| compound | space group | functional | room-temperature resistivity [μΩ cm] |
|---|---|---|---|
| Ce$_{3}$Mn$_{3}$Co$_{4}$Ir$_{8}$ | P3 | ML-GGA-PBEsol | 124 |
| LuCoAs$_{2}$ | P4/nmm | ML-GGA-PBEsol | 29.2 |
| ZrV$_{40}$Zn$_{4}$Mo$_{9}$ | P6mm | ML-GGA-PBEsol | 118 |
| TbNb$_{6}$CoCu$_{7}$Ir | P$\bar{6}$2m | ML-r²SCAN | 71 |
| Hf3MgZn2 | R-3c | ML-r²SCAN | 59 |
| YPt$_{6}$Zn | P4/mmm | ML-GGA-PBEsol | 23.5 |
| Ba$_{6}$Sr$_{3}$Ca$_{3}$InGa$_{4}$As | P$\bar{6}$2m | ML-r²SCAN | 180 |
| Ba6PtZn | P-31c | ML-GGA-PBEsol | 123 |
| Sr$_{2}$ZnSi | P2$_{1}$/m | ML-GGA-PBEsol | 103 |
| Hf$_{6}$Ga$_{3}$Ni$_{7}$B$_{6}$ | P$\bar{1}$ | ML-r²SCAN | 54 |
| HfRhBi$_{2}$ | P4mm | ML-r²SCAN | 37.8 |
| Ta$_{2}$In$_{5}$Mo$_{9}$Pt$_{2}$ | I4/mmm | ML-r²SCAN | 47 |
| Cr$_{3}$Ir$_{5}$ | Amm2 | ML-r²SCAN | 25.7 |
| Ta$_{2}$O | I4/mcm | ML-r²SCAN | 40.0 |
| NaLiNb30N32 | Fmm2 | ML-r²SCAN | 59 |
| Sc$_{3}$BiN | Pm$\bar{3}$m | ML-r²SCAN | 44.1 |
| Rh2HfIn | I4/mmm | ML-r²SCAN | 11.0 |
| Dy$_{3}$Al$_{2}$Sn$_{3}$Ir | Immm | ML-GGA-PBEsol | 44.4 |
| ScHf4Rh5 | Immm | ML-GGA-PBEsol | 24.8 |
| V$_{3}$B$_{2}$H | R$\bar{3}$m | ML-r²SCAN | 16.5 |
| YMo$_{2}$Si$_{2}$C | P4/mmm | ML-r²SCAN | 47 |
| La$_{2}$In$_{4}$Te$_{5}$C$_{24}$ | R3 | ML-r²SCAN | 18.0 |
| YPtSi3 | I4mm | ML-r²SCAN | 23.9 |
| HfAgGe | I4/mmm | ML-r²SCAN | 15.1 |
| La$_{3}$YCo$_{2}$ | C2/m | ML-r²SCAN | 121 |
| Cu$_{3}$Sn$_{4}$ | R$\bar{3}$m | ML-r²SCAN | 8.7 |
| Y2ScSnC | P4/mmm | ML-GGA-PBEsol | 33.0 |
| A15 Nb$_{3}$Te | - | ML-r²SCAN | 32.3 |
| HfTi$_{2}$B | Cmmm | ML-PBEsol + spin-orbit coupling | 48 |
| Y2Mg3Zr2Si4 | P4/nmm | ML-r²SCAN | 43.5 |
| Hf$_{2}$Cu | Pnnm | ML-r²SCAN | 42.9 |
| K2Au3Te3 | Fdd2 | ML-r²SCAN | 146 |